Estimates, from a fitted model

Columns: ML-estimated compression modulus [gigapascals]; ML-estimated thermal conductivity κ [W/(m K)]
Be0.3Mg0.7O, 170, 19.0
tetragonal MgMn₂Si₂O₇ (P-42₁m, No. 113), 120, 2.61
monoclinic K₈WAs₅Pb (C2/c, No. 15), 20, 0.94
Ta₀.₆₆Fe₀.₃₄, 230, 17.6
GaTe₀.₁S₁.₉, 30, 1.97
Fe₂S₄Tc, 69, 2.77
FeGeS, 100, 6.6
KV(ClO₃)₂, 17, 1.33